Estimates only: a machine-learned model predicted what each named method would give, and no value below is a calculation or measurement. Some random noise has been added.

For a film of TiN(001) on N-ended Ta2N(-12-11) with 13.7 atoms of N per square nanometre at the interface (remark: this method has passed no lab check, and failed one on pairs that react), ML-r²SCAN+rVV10 gives the relaxed adhesion energy (work per area to split the interface, minimized over which surface keeps the impurity) as 0.4 J m-2.
Within the ML-HSE06 approximation, the binding energy (energy cost of separating the pair) for neutral defects for Ag on Y's site next to interstitial Au in cubic Y2O3 (Ia-3) takes the value about 3.57 eV.
We consider the Be–Ru complex (Be_Al–Ruᵢ) in rhombohedral perovskite lanthanum aluminate, for which the ML-HSE06 pairing energy (> 0 is attractive) for neutral defects is 4.0 eV.
The ML-HSE06 number for the E_bind (positive = bound) for neutral defects of a defect pair of nickel at the silicon position and yttrium at the germanium position in zinc-blende Si0.5Ge0.5 (long-range-ordered alloy) is about 1.7 eV.
Note on the In-on-Si substitution placed at the IrSn2-on-Si(110) interface (remark: an idealized interface): solute segregation energy (energy with the dopant at its preferred interface site less that with it in the semiconductor) with ML-r²SCAN is -1.9 eV.
For reference, the ML-HSE06 complex binding energy (neutral defects, positive means attraction) for P at the O position complexed with Hf in an interstitial position in ZnO is 2.90 eV.
At the ML-HSE06 level, the E_b (energy cost of separating the pair) for neutral pair from neutral constituents for the Au-Ba pair (AuGa–BaGa) in GaAs (gallium monoarsenide) is about 0.88 eV.
System: interstitial Fe at the interface that Si(001) forms with NiGe (remark: an idealized interface); functional: ML-r²SCAN; segregation energy (energy change on moving the dopant from inside the semiconductor to its most stable interface site): -2.63 eV.
Method: ML-r²SCAN; property: energy of segregation (dopant at the optimal interface site minus dopant in the semiconductor); structure: interstitial H where Pt meets Ge(110) (remark: an idealized interface); value: -0.8 eV.
For the complex binding energy (neutral pair from neutral constituents, positive = bound) for F on O's site next to interstitial Hf in alpha-SnO (P4/nmm), the ML-HSE06 value is -0.1 eV.
If ML-HSE06 is used for C on Ge's site next to Se on Ge's site in diamond-cubic Ge (Fd-3m), the resulting pair binding energy (positive = bound) for neutral defects is about 0.8 eV.
Entry for the H–Ta complex (H_Si–Ta_Ge) in zinc-blende SiGe (atomically ordered alloy): ML-HSE06 E_bind (neutral defects, positive means attraction) = 2.51 eV.
Our ML-HSE06 estimate of the E$_{bind}$ (neutral pair from neutral constituents, isolated defects minus complex) for an O vacancy defect neighboring a P dopant on an In site in bixbyite In$_{2}$O$_{3}$ (Ia$\bar{3}$) is -0.3 eV.
Q: What is the ML-HSE06 E_bind for neutral pair from neutral constituents (positive means attraction) for the Sb_Al-Au_i associate in B3 AlAs? A: 1.28 eV.
The predicted segregation energy per atom (most stable interface position minus a position inside the semiconductor) for substitutional Al at the junction of TaNi2 and Si(111) (remark: an idealized interface), using ML-r²SCAN, is about -1.3 eV.
In ML-r²SCAN, the interfacial work of separation associated with TiN(001) on PtSi(111) with 1.3e15 atoms/cm² of C where the two meet (remark: not checked against measurements) is 0.4 J m-2.
The value we adopt for the ML-r²SCAN interfacial segregation energy (energy at the preferred interface site, taking the semiconductor interior as zero) of the vanadium interstitial at the boundary between SiGe(001) and a film of Pd2Ge (Fe2P type) (remark: an idealized interface) is about -1.6 eV.
